The numbers that follow are not calculations or measurements: all are machine-learned estimates of what the specified method would give. Some random noise has been added.

If ML-estimated r2SCAN+rVV10 is used for Ag(111) in contact with rutile-type GeO2(101) across an interface containing 3.2 atoms/nm² of H (remark: this method failed a lab check: a work of adhesion's change between two substrates), the resulting work of separation (relaxed separated slabs minus the joined interface, per unit area, with the impurity on its preferred side) is 0.9 J/m2.
With the ML-estimated r2SCAN functional, the interface segregation energy (lowest-energy interface site minus semiconductor bulk site) for one Pt atom in an interstitial position at the interface of Si(001) with an overlayer of Ir (remark: an idealized interface) works out to about -2.10 eV.
When the nearest-neighbour pair of Fe substituting for Zr and a single Zr interstitial in ZrO2 (P21/c) is treated with ML-estimated HSE06, the binding energy (energy released when two neutral defects form a neutral pair) is 8.3 eV.
The segregation energy per atom (most stable interface position minus a position inside the semiconductor) obtained with ML-estimated r2SCAN for interstitial Fe at an interface site in the W/Si(111) stack (remark: an idealized interface) is -2.73 eV.
Q: What is the ML-estimated HSE06 neutral-state binding energy for an interstitial Co atom adjacent to the S vacancy in bulk 2H-WS2? A: 0.68 eV.
Entry for the first-neighbour pair formed by the Ni_i defect and the H_i defect in bulk 2H-WSe2: ML-estimated HSE06 binding energy (drop in energy from two distant neutral defects to one neutral pair) = 1.0 eV.
For Ge (Fd-3m) with W on the Ge sublattice sitting right next to substitutional B, we find the ML-estimated HSE06 neutral-state binding energy to be 0.64 eV.
Checked the ML-estimated HSE06 neutral complex binding energy for Pd at an interstitial site and the Cl-on-O substitution side by side in fluorite CeO2 and got about 0.5 eV.
This section concerns the Fe(110)/Pd-ended delafossite-type PdCoO2(0001) interface after the addition of an amount of C equivalent to 3/4 ML (remark: this method has passed no lab check, and failed one on pairs that react), whose work of separation (relaxed, with the impurity staying on whichever surface gives the lower energy) in ML-estimated r2SCAN+rVV10 is 4.46 J/m2.
Applied to the Pb(111)/Hf-ended aluminium diboride-type HfB2(0001) boundary decorated with 3.9 O atoms per square nanometre (remark: this method has passed no lab check, and failed one on pairs that react), ML-estimated r2SCAN+rVV10 gives the interfacial work of separation as 1.1 J/m2.
The interfacial segregation energy for one F atom in an interstitial position sitting between the Er (hcp) film and the Si(001) surface (remark: an idealized interface), according to ML-estimated r2SCAN, is -4.63 eV.
For the Cr(110)/matlockite-type LaOBr(001) stack with 6.8 atoms/nm² of Mg between the layers (remark: this method failed a lab check: a work of adhesion's change between two substrates), the ML-estimated r2SCAN+rVV10 relaxed separation work (lower of the values for leaving the impurity on the film or on the substrate) is about 0.41 J/m2.
The value we adopt for the ML-estimated HSE06 complex binding energy (sum of the two neutral formation energies minus that of the neutral pair) of the nearest-neighbour pair of the Sn_Hf substitutional defect and the Mg-on-Hf substitution in HfO2 (Pca21) is 0.6 eV.
With the ML-estimated HSE06 functional, the total binding energy for the vacancy-centred B2SeV cluster in germanium (remark: all defects neutral) works out to about 1.9 eV.
